Neither calculated nor measured, every value below is a machine-learned model's estimate of what the named method would find. Some random noise has been added.

Checked the surrogate HSE pairing energy for neutral pair from neutral constituents (isolated defects minus complex) for Sr on the Ge site adjacent to an interstitial vanadium atom in tetragonal GeO2 and got 5.6 eV.
The short answer is that the surrogate HSE binding energy (positive if they attract) (between neutral defects) for Ru_Hf–Nb_i in monoclinic HfO2 is about 7.1 eV.
The table lists the surrogate HSE binding energy (positive if they attract) (between neutral defects) for substitutional Mn complexed with the Li interstitial in silicon-I as 1.59 eV.
Question: For antimony at a site normally held by Ge at the interface of Ge(100) with an overlayer of WSi2 (MoSi2 type) (remark: an idealized interface), what is the interfacial dopant segregation energy in surrogate r²SCAN? Answer: -1.2 eV.
In surrogate HSE, the E_bind (positive means attraction) for neutral defects associated with a substitutional Ta impurity adjacent to a substitutional Li impurity in diamond cubic silicon is about 3.3 eV.
